Rough figures, taken from calculations and perturbed at random

monoclinic HfO2 (P21/c), Zr_Hf-V_O complex by approximate HSE06 -> +1/0 ionization level above the VBM 4.07 eV
alpha-Al2O3 (R-3c), 1NN complex of substitutional Hf on the Al site with the Zr-on-Al substitution by approximate HSE06 -> reaction energy gain for Hf_Al(+1) + Zr_Al(+1) → Hf_Al–Zr_Al(+2) -0.59 eV
wurtzite GaN, Be on the Ga site paired with the Ga vacancy by approximate HSE06 (remark: Be_Ga–v_Ga can rearrange into a lower defect) -> defect-pair binding energy for Be_Ga(-1) + v_Ga(-1) → Be_Ga–v_Ga(-2) 0.26 eV
Hf0.5Zr0.5O2 in hafnia's polar orthorhombic form, with Hf and Zr in alternate (001) planes, Sc on Hf's site next to W on Hf's site by approximate HSE06 -> energy of the +1/0 transition above the valence band top 3.22 eV